Estimates, from a fitted model

# ML-estimated forbidden gap [eV]; ML-estimated θ_D [kelvins]; ML-estimated Young's modulus E [GPa]; ML-estimated Hill shear modulus [GPa]
NaSmTe2 = 2.01 188 45 18
In0.9Al0.1N = 1.30 407 160 62
PrSbSe2O = 0.92 213 69 27
Lu3TlO6 = 3.34 340 170 66
Ag2CdGeSe4 = 1.42 179 40 14
K7YbAl3Bi3S14 = 1.68 219 39 15
Zn2Zr2(SeO5)3 = 4.49 403 110 43
Ge4Te2.76S0.24Se = 0.69 213 50 19
YTmO3 = 5.88 447 200 76
NaYS1.96O0.04 (R-3m) = 3.97 349 78 32
Ba3.3Dy0.7Bi3 = 0.19 144 42 17
CrB1.89In0.11Pb6O12 = 2.08 210 47 18
KNbSeO6 = 3.54 335 70 28
Zn5InGaSe8 = 2.25 244 64 24
Ca5Yb2Cr2SeS10 = 1.52 315 90 34
TlTb2AgSe4 = 1.52 192 63 25
K2HgAu4S4 = 2.39 123 25 9
Lu2TeO2 = 2.02 261 110 44
Sn2In0.08Sb1.92Te5 = 0.45 166 45 17
potassium trithioantimonate(III) (K3SbS3) (P2_13, #198) = 2.76 198 23 9
Ca2RhTaO6 = 2.16 496 230 90
TaTlFe2O4 = 1.59 282 120 45
La3Fe5O12 garnet = 2.01 477 160 62
GaSe0.85Te0.15 = 1.91 210 48 19